Rough figures, taken from calculations and perturbed at random

When P on Si's site next to a vacancy of C in 4H-SiC is calculated with approximate HSE06, the defect-pair binding energy for P_Si(+1) + v_C(+1) → P_Si–v_C(+2) is 0.31 eV.
We ran approximate HSE06 on one C atom in place of a host O atom in the first coordination shell of Ga substituting for Zr in monoclinic ZrO2 (space group P21/c) and found that its binding energy associated with C_O(-2) + Ga_Zr(-1) → C_O–Ga_Zr(-3) is 0.43 eV.